# Values estimated by a neural network for known or invented materials

ML-r2SCAN+rVV10 shifted to the HSE06 gap gives trigonal Rb6Ce4Sc2W3S18 [P31c] a 589 nm refractive index of 2.58.
ML-r2SCAN+rVV10 predicts that trigonal LiLuTeS [P3m1] has a Pugh's ratio B/G of 2.14.
ML-r2SCAN+U shifted to the HSE06 gap predicts that Mg2GaNb2O8 [C2/c] has a Δn(λ → ∞) of 0.44.
ML-DFT (r2SCAN) gives Sr3CaSi2O8 [C2/c] a cohesive energy Ec including the spin-orbit interaction of 6.13 eV/atom.